# Approximate values from a learned model for real and hypothetical materials

| Formula | Symmetry | System | Theory | Remark | Result |
|---|---|---|---|---|---|
| InS(101) [Pnnm] grown on AlSb(100) [F-43m] | - | - | ML-r2SCAN+rVV10 with HSE06 band edges | - | barrier height for holes going from InS to AlSb -0.91 eV |
| Ca1 Ga2 Li3 | No. 63 | - | ML-r2SCAN | - | elastic shear modulus 21.5 GPa |
| amorphous SiO2/HfO2 with a mixed-oxide dipole layer (75% Ta, 25% La) | - | - | ML-r2SCAN | a learned potential made the glass; this method failed a lab check; the HfO2 is largely crystalline | ΔV_T -0.264 V |
| Cl2 Cu2 O6 Sr1 Te2 | No. 4 | - | ML-r2SCAN+U | - | formation energy from the elements -1.48 eV per atom |
| MgZn3O4 | Cm | Pr on Zn's site | ML-HSE06 | further charges may be stable; 4f levels left out | transition level ε(+/0) measured from the VBM 3.05 eV |
| (011) Ag1 Ga5 Zn6 surface | No. 47 | - | ML-r2SCAN | - | surface energy σ 0.58 J/m² |
| Sr3LaSi8 | P-4m2 | neutral Sr vacancy, Sr-rich | ML-r2SCAN | - | energy of formation 2.52 eV |
| HfSe2 monolayer/VN(100) interface | - | - | ML-r2SCAN+rVV10 | - | unrelaxed interfacial cleavage energy 0.64 J/m² |